hexagonal Zn2Te3O8 in P63mc, (10-10) face | ML-r2SCAN+U | estimated surface band gap 3.19 eV
hexagonal GaMgSc in P-62m | ML-DFT (r2SCAN) | optical absorption per unit volume of a small spherical particle in water between 400 and 700 nm 16.1 μm²/μm³
HoPS4 in P21/c | ML-r2SCAN+rVV10 and r2SCAN | αh 1.97
K3NdGd2Zr2Ti4O18 in P1 | ML-DFT (r2SCAN) | energy separation ΔE to the next valence band 0.006 eV